amorphous Zn23.1Ta15.4O61.5 was studied in ML-r2SCAN+rVV10 (remark: a learned potential made the glass), where its formation energy relative to the pure elements equals -2.4 eV atom⁻¹.